# Output of a DFT surrogate for real and hypothetical materials (not calculations)

yttrium titanium nitride YTi4N5 in P3, (01-11) slab by ML-r2SCAN meta-GGA -> workfunction 2.37 eV
TaSiMo2Ru2 in C2 by ML-r2SCAN meta-GGA -> bare plasma frequency ωpl 3.12 eV
LaAsO4 in P3121, As_La + La_As antisite pair, charge: 0 by ML-r2SCAN meta-GGA -> total energy change on exchanging the positions of two nearby atoms 5.52 eV
calcium selenide Ca2Se3 in Cmc21 by ML-r2SCAN+rVV10 -> electron effective mass 0.38 m_0